This thesis concerns Mg₀.₂Ir₀.₈Sc, which has an ML-estimated elastic stiffness c_44 of 53 GPa.
props['Al₂In₃Sb₅']['ML-estimated elastic stiffness constant C44'] = '30.9 GPa'